compound & theory & n-type Schottky barrier [eV] \\
\hline
interface between Rh(001) and YAlO$_{3}$(001) & ML-r2SCAN+rVV10 with HSE06 band edges & 3.89 \\